# Values estimated by a neural network for possibly hypothetical materials (not calculations)

formula  space group  system  functional  E_surf [J m-2]
monoclinic MnHfF6·5H2O(110) slab  No. 5  -  ML-r2SCAN+U+rVV10  0.40
orthorhombic BeCsF3(101) slab  No. 62  -  ML-r2SCAN  0.24
hexagonal Fe2ScSb3(0001) slab  No. 194  -  ML-r2SCAN  0.66
tetragonal RuNb4Ge3(211) slab  No. 140  -  ML-r2SCAN  1.94
orthorhombic AlFrH4(010) slab  No. 18  -  ML-r2SCAN  0.14
triclinic Zn8ReSi8Mo7(011) slab  No. 1  -  ML-r2SCAN  1.78
triclinic Ta14S29(010) slab  No. 1  -  ML-r2SCAN+rVV10  0.44
cubic tellurium trioxide(100) slab  No. 221  -  ML-r2SCAN  0.95
tetragonal Pt20Pd2Al16Ba2C9(101) slab  No. 139  -  ML-r2SCAN  1.40
tetragonal NiCoSi4(101) slab  No. 123  -  ML-r2SCAN  1.53
Sr3Al6Zn2As  Pmm2  (111) surface  ML-r2SCAN  0.82
hexagonal Mo9Nb4N14(0001) slab  No. 176  -  ML-r2SCAN  2.12
hexagonal IrTe(11-20) slab  No. 176  -  ML-r2SCAN  0.25
tetragonal Sb2BaSe4(100) slab  No. 84  -  ML-r2SCAN+rVV10  0.32
orthorhombic Al2Sc3YC4(110) slab  No. 25  -  ML-r2SCAN  1.47
rhombohedral InAlLa2O6(10-14) slab  No. 148  -  ML-r2SCAN  1.27